Wherever a method is named below, the value is a machine-learned estimate of what it would give, not a calculation or measurement. Some random noise has been added.

If estimated r2SCAN is used for interstitial Zn at the SiGe(001) face beneath a layer of Y3Si5 (AlB2 type with ordered vacancies) (remark: an idealized interface), the resulting dopant segregation energy (positive if the dopant prefers the semiconductor interior to every interface site) is about -2.08 eV.
The binding energy (neutral pair relative to its separate neutral parts, positive if bound) that estimated HSE06 assigns to the nearest-neighbour configuration of an extra Ni atom between lattice sites and Ge on a host lattice site in silicon is 0.2 eV.
With the estimated r2SCAN+rVV10 functional, the impurity-modified work of separation for Pd(111) on monoclinic tungsten trioxide-type WO3(010) with 10.8 S atoms per square nanometre trapped beneath the film (remark: this method failed a lab check: a work of adhesion's change between two substrates) works out to 0.52 J/m².
Q: What is the estimated HSE06 pair binding energy (energy of the isolated neutral defects minus that of the neutral pair) for one Zn atom in an interstitial position and one Co atom in place of a host Zn atom on neighbouring sites in wurtzite ZnO? A: 1.2 eV.
[estimated HSE06] The binding energy (energy released when two neutral defects form a neutral pair) for the nearest-neighbour pair of one Ta atom in an interstitial position and F substituting for Se in bulk 2H-WSe2 is about 2.6 eV.
The neutral-state binding energy for a single Sc interstitial paired with substitutional S on the O site at nearest-neighbour distance in GeO2 (P42/mnm), according to estimated HSE06, is 0.0 eV.
Within estimated r2SCAN, the dopant segregation energy for Se occupying one Si site at the Si(110) face beneath a layer of Ru (remark: an idealized interface) comes to -2.0 eV.
